Surrogate-model predictions

* In0.5Ga0.5As, with In and Ga in alternate (001) planes (the real alloy is mostly random), Sr_Ga substitutional defect adjacent to Sn occupying one In site: ML-HSE06 binding energy of the complex formed via Sn_In(+1) + Sr_Ga(-1) → Sn_In–Sr_Ga(0) 0.32 eV
* cubic BN, nearest-neighbour configuration of a single Y atom replacing B and the Ga-on-B substitution: estimated HSE06 binding energy (positive if they attract) (Ga_B(0) + Y_B(+2) → Ga_B–Y_B(+2)) 0.29 eV